Estimates for ideal, clean interfaces

At the ML-predicted r²SCAN+rVV10 level, VB(010) (Cmcm) on Ti₅Si₄(001) (P4₁2₁2) shows a work per unit area to separate the interface into two free surfaces of 4.88 J m⁻².
According to ML-predicted r²SCAN+rVV10, Mn₂Au(103) (I4/mmm) on Au(100) (Fm-3m) has a work per unit area to separate the interface into two free surfaces of 2.73 J m⁻².
At the ML-predicted r²SCAN+rVV10 level, Mo₂N(100) (I4₁/amd) on Tm(10-10) (P6₃/mmc) shows a work per unit area to separate the interface into two free surfaces of 3.41 J m⁻².
According to ML-predicted r²SCAN+rVV10, TiN(001) on Ga2O3(0001) (corundum structure) (remark: this method failed a lab check: a work of adhesion's change between two substrates) has a reversible work per unit area to separate the interface into two free surfaces of 1.09 J m⁻².
At the ML-predicted r²SCAN+rVV10 level, YbHg(110) (Pm-3m) on HfH₂(101) (I4/mmm) shows a work per unit area to separate the interface into two free surfaces of 1.85 J m⁻².
At the ML-predicted r²SCAN+rVV10 level, Fm-3m Cu(111) on Pnma Ca3AsN(110) (remark: this method failed a lab check: work of separation) shows a work per unit area to separate the interface into two free surfaces of 1.35 J m⁻².
According to ML-predicted r²SCAN+rVV10, F-43m AlSb(111)B on P-3m1 BaMg2P2(0001) has a work per unit area to separate the interface into two free surfaces of 1.15 J m⁻².
At the ML-predicted r²SCAN+rVV10 level, La₂BiO₂(101) (I4/mmm) on Ta₂C(10-10) (P-3m1) shows a work per unit area to separate the interface into two free surfaces of 2.35 J m⁻².
According to ML-predicted r²SCAN+rVV10, Pm-3m Ti3AlC(110) on P4/nmm BiOI(001) (remark: this method failed a lab check: work of separation) has a work per unit area to separate the interface into two free surfaces of 1.29 J m⁻².
According to ML-predicted r²SCAN+rVV10, TaC(100) (Fm-3m) on HfZrO₄(001) (P2₁) [ferroelectric hafnia (100)] (remark: this method failed a lab check: work of separation) has a work per unit area to separate the interface into two free surfaces of 2.06 J m⁻².
At the ML-predicted r²SCAN+rVV10 level, HoRh(111) (Pm-3m) on Mo₂N(001) (I4₁/amd) shows a work per unit area to separate the interface into two free surfaces of 3.31 J m⁻².
At the ML-predicted r²SCAN+rVV10 level, Imm2 Cu2SnTe3(121) on I4/mmm Sr4As2O(101) (remark: this method failed a lab check: work of separation) shows a work per unit area to separate the interface into two free surfaces of 0.97 J m⁻².
At the ML-predicted r²SCAN+rVV10 level, Nb₃B₄(001) (Immm) on PdCoO₂(01-15) (R-3m) shows a work per unit area to separate the interface into two free surfaces of 3.98 J m⁻².
According to ML-predicted r²SCAN+rVV10, I4/mcm Nb5Si3(101) on I41/amd TiO2(101) (remark: this method failed a lab check: work of separation) has a work per unit area to separate the interface into two free surfaces of 2.27 J m⁻².
At the ML-predicted r²SCAN+rVV10 level, HfN(100) (Fm-3m) on Er(0001) (P6₃/mmc) shows a work per unit area to separate the interface into two free surfaces of 2.47 J m⁻².
According to ML-predicted r²SCAN+rVV10, Cu₁₅Si₄(100) (I-43d) on Tl₂PtCl₆(100) (Fm-3m) (remark: this method failed a lab check: work of separation) has a work per unit area to separate the interface into two free surfaces of 0.64 J m⁻².